# Values estimated by a neural network for known or invented materials (not first-principles results)

CuGeLaSe (space group I-43m)
functional: ML-r2SCAN meta-GGA
mean phonon frequency: 128 cm-1

Au₂Ba₃O₆ (space group C2/c, #15)
functional: ML-r2SCAN meta-GGA
mean phonon frequency: 265 cm-1

Nb₃N₅ (space group Cmcm, #63)
functional: ML-r2SCAN meta-GGA
mean phonon frequency: 407 cm-1

MgS₆O₁₃ (space group R3̄, #148)
functional: ML-r2SCAN meta-GGA
mean phonon frequency: 462 cm-1

AlSmO₃ (space group Cmcm, #63)
functional: ML-r2SCAN meta-GGA
mean phonon frequency: 397 cm-1

AsOF₃ (space group P3m1, #156)
functional: ML-r2SCAN+rVV10
mean phonon frequency: 379 cm-1

Tm2Si2O7 (space group P21/m)
functional: ML-r2SCAN meta-GGA
mean phonon frequency: 452 cm-1

Be₈BAsSe₂S₆ (space group P2₁/m, #11)
functional: ML-r2SCAN meta-GGA
mean phonon frequency: 382 cm-1

BaMgZnTe3 (space group Cmcm)
functional: ML-r2SCAN meta-GGA
mean phonon frequency: 106 cm-1

TiNaRbO₃ (space group Pna2₁, #33)
functional: ML-r2SCAN meta-GGA
mean phonon frequency: 307 cm-1

TaLaSr₂N₄ (space group Pmn2₁, #31)
functional: ML-r2SCAN meta-GGA
mean phonon frequency: 297 cm-1

MnNI (space group R3̄m, #166)
functional: ML-r2SCAN+rVV10
mean phonon frequency: 276 cm-1

monoclinic CsHSO₄
functional: ML-r2SCAN meta-GGA
mean phonon frequency: 625 cm-1

AlRbK₂F₆ (space group Fm3̄m, #225)
functional: ML-r2SCAN meta-GGA
mean phonon frequency: 246 cm-1

Os₂NiCr₂CeBa₃O₁₅ (space group P2₁/m, #11)
functional: ML-r2SCAN+U
mean phonon frequency: 331 cm-1

SrNi₄As₆O₂₄ (space group R3̄, #148)
functional: ML-r2SCAN meta-GGA
mean phonon frequency: 420 cm-1

CaLi₂SiO₄ (space group P3₁21, #152)
functional: ML-r2SCAN meta-GGA
mean phonon frequency: 448 cm-1

SnRuNi₂ (space group Fm3̄m, #225)
functional: ML-r2SCAN meta-GGA
mean phonon frequency: 157 cm-1

Mn₄Ho₈Fe₅O₂₁ (space group I4/m, #87)
functional: ML-r2SCAN+U
mean phonon frequency: 304 cm-1

SrYAlSi2 (space group P-3m1)
functional: ML-r2SCAN meta-GGA
mean phonon frequency: 200 cm-1

Ag₃Ga₂YO₆ (space group C2, #5)
functional: ML-r2SCAN meta-GGA
mean phonon frequency: 299 cm-1

Sr10I9Br3Cl6F2 (space group P21)
functional: ML-r2SCAN+rVV10
mean phonon frequency: 113 cm-1

CrF₃ (space group Pnma, #62)
functional: ML-r2SCAN meta-GGA
mean phonon frequency: 339 cm-1

TcCaK₆O₄F₅ (space group P1̄, #2)
functional: ML-r2SCAN meta-GGA
mean phonon frequency: 228 cm-1